These calculated values have been blurred a little, so none is exact

## monoclinic ZrO2 (P21/c), Ga on Zr's site next to Y on Zr's site
approximate HSE06 results
remark: the host may rearrange around Ga_Zr–Y_Zr(0); the host may rearrange around Ga_Zr(+1)
binding energy (energy cost of separating the pair) for ($\mathrm{Ga_{Zr}}$–$\mathrm{Y_{Zr}}$)$^{0}$ from $\mathrm{Ga_{Zr}}^{1+}$ + $\mathrm{Y_{Zr}}^{1-}$: 1.59 eV

## GaAs, sulfur–vacancy complex ($\mathrm{S_{As}}$–$\mathrm{V_{As}}$)
approximate HSE06 results
remark: the host may rearrange around S_As–v_As(0); S_As–v_As can rearrange into a lower defect; v_As can rearrange into a lower defect
binding energy (energy cost of separating the pair) for neutral defects: 0.98 eV